formula & functional & remark & dens. [g/cm³] \\
\hline
a-Ba$_{0.6}$Hf$_{0.4}$O$_{1.4}$ & ML-r²SCAN+rVV10 & a learned potential made the glass & 6.63 \\
a-Sr$_{0.57}$Ge$_{0.36}$Zr$_{0.07}$O$_{1.43}$ & ML-r²SCAN+rVV10 & a learned potential made the glass & 4.57 \\
a-Hf$_{0.59}$Ga$_{0.35}$Sc$_{0.06}$O$_{1.795}$ & ML-r²SCAN+rVV10 & a learned potential made the glass & 7.86 \\
a-Ge$_{0.53}$Hf$_{0.47}$O$_{2}$ & ML-r²SCAN+rVV10 & a learned potential made the glass & 6.45 \\
a-Si$_{0.58}$P$_{0.28}$B$_{0.14}$O$_{2.07}$ & ML-r²SCAN+rVV10 & a learned potential made the glass & 2.27 \\
a-Si$_{0.6}$Ti$_{0.17}$Zn$_{0.12}$Nb$_{0.11}$O$_{1.935}$ & ML-r²SCAN+rVV10 & a learned potential made the glass & 2.93 \\
a-Ti$_{0.46}$Ba$_{0.34}$Ge$_{0.2}$O$_{1.66}$ & ML-r²SCAN+rVV10 & a learned potential made the glass & 4.52 \\
a-Si$_{0.48}$Ca$_{0.36}$Zr$_{0.16}$O$_{1.64}$ & ML-r²SCAN+rVV10 & a learned potential made the glass & 3.15 \\
amorphous Hf69Al23Ti8 oxide & ML-r²SCAN+rVV10 & a learned potential made the glass & 7.96 \\
a-As$_{17}$Se$_{61}$Si$_{22}$ & ML-r²SCAN+rVV10 & a learned potential made the glass & 3.61 \\
a-Ta$_{17}$Te$_{42}$Zr$_{41}$ & ML-r²SCAN+rVV10 & a learned potential made the glass & 7.62 \\
a-As$_{37}$Ge$_{34}$S$_{29}$ & ML-r²SCAN+rVV10 & a learned potential made the glass & 4.17 \\
amorphous Si52Al48 oxynitride with 24% N & ML-r²SCAN+rVV10 & a learned potential made the glass & 2.83 \\
B$_{11}$Co$_{21}$Fe$_{68}$ amorphous alloy & ML-r2SCAN meta-GGA & a learned potential made the glass & 7.72 \\
a-Ti$_{0.64}$Sr$_{0.19}$Zr$_{0.1}$Hf$_{0.07}$O$_{1.81}$ & ML-r²SCAN+rVV10 & a learned potential made the glass & 4.61 \\
a-AlSiO$_{x}$N$_{y}$ (Al:Si = 57:43, O:N = 73:27) & ML-r²SCAN+rVV10 & a learned potential made the glass & 2.92 \\
B$_{21}$Fe$_{12}$P$_{4}$Ta$_{63}$ amorphous alloy & ML-r2SCAN meta-GGA & a learned potential made the glass & 14.30 \\
amorphous Al55Ge45 oxide & ML-r²SCAN+rVV10 & a learned potential made the glass & 3.82 \\
amorphous Si44Nb32Ti19Ta5 oxide & ML-r²SCAN+rVV10 & a learned potential made the glass & 3.40 \\
a-SiBaBO$_{x}$N$_{y}$ (Si:Ba:B = 73:23:4, O:N = 37:63) & ML-r²SCAN+rVV10 & a learned potential made the glass & 3.58 \\
amorphous Ni51Nb24Zr15Ti10 oxide & ML-r²SCAN+rVV10 & a learned potential made the glass & 5.18 \\
amorphous Mo74Co19Ni7 & ML-r2SCAN meta-GGA & a learned potential made the glass & 9.84 \\
SiO₂–Y₂O₃–Al₂O₃ glass (86.4 mol% SiO₂, 8 mol% Y₂O₃, 5.7 mol% Al₂O₃) & ML-r²SCAN+rVV10 & a learned potential made the glass & 2.72 \\
a-Hf$_{7}$Te$_{41}$W$_{52}$ & ML-r2SCAN meta-GGA & a learned potential made the glass & 11.53 \\